These notes report only estimates from a machine-learned model of what the named methods would give, not calculations or measurements. Some random noise has been added.

Q: What is the ML-estimated HSE06 pair binding energy (> 0 is attractive) for neutral pair from neutral constituents for a Ru–F defect pair (Ru_i–F_Se) in 2H-tungsten(IV) selenide (P63/mmc, no. 194)? A: 0.87 eV.
This section concerns Ca on Ge's site next to Te on Ge's site in diamond-cubic Ge (Fd-3m), whose pairing energy for neutral pair from neutral constituents (positive if bound) in ML-estimated HSE06 is 2.4 eV.
According to ML-estimated r2SCAN, the segregation energy per atom (most stable interface position minus a position inside the semiconductor) for substitutional Zn on the Si site at the buried interface of Ni₃B (relaxed from COD 8102955)-covered Si(110) (remark: an idealized interface) equals -2.1 eV.
[ML-estimated r2SCAN] The best-site segregation energy for a single Pt interstitial at the Ni₃Ge/Ge(110) interface (remark: an idealized interface) is -2.31 eV.
The solute segregation energy (energy with the dopant at its preferred interface site less that with it in the semiconductor) that ML-estimated r2SCAN assigns to a single C interstitial in the interfacial region of HfRh₃/Si(110) (remark: an idealized interface) is -1.4 eV.
The ML-estimated HSE06 prediction for the complex binding energy for neutral pair from neutral constituents (energy released on pairing) of the chlorine-lanthanum pair (Cl_i–La_W) in tungstenite (tungsten(IV) sulfide) (P6_3/mmc) is 1.2 eV.
If you need the neutral-interstitial binding energy for a vacancy decorated with two Ge on adjacent substitutional sites in diamond cubic Si after capturing a single Mn interstitial, ML-estimated HSE06 gives about 3.5 eV.
ML-estimated r2SCAN predicts the bulk-to-interface segregation energy for an interface between TaSi₂ and Ge(111) containing one Te atom in place of a host Ge atom (remark: an idealized interface) to be about -2.1 eV.
If you need the association energy for neutral pair from neutral constituents (positive = bound) for the Y(Ge)-F(i) complex in zinc-blende SiGe (ordered mixed crystal), ML-estimated HSE06 gives 2.37 eV.
Our ML-estimated HSE06 estimate of the binding energy (positive if they attract) (between neutral defects) for Au on Si's site next to Nb on Ge's site in zinc-blende SiGe (F-43m, an ordered alloy) is 1.8 eV.
